ML estimates for possibly hypothetical materials.

ML-HSE run on Mo2O5Cl2 (Cmc21) finished: predicted band gap = 3.1 eV
ML-HSE run on Ca2AcTaN4 (Pmn21) finished: predicted band gap = 3.0 eV
ML-HSE run on CoNi2Bi2Se2 (C2/m, monoclinic) finished: predicted band gap = 0.0 eV
ML-DD-r2SCANH with spin-orbit coupling run on Rb6HgSe4 (P6_3mc, hexagonal) finished: predicted band gap = 2.9 eV